Rough figures, taken from calculations and perturbed at random

compound, space group, case, method, remark, E_B (neutral) [eV]
monoclinic HfO2, P21/c, Al_Hf-Lu_Hf pair, approximate HSE06, the host may rearrange around Al_Hf–Lu_Hf(0), 1.7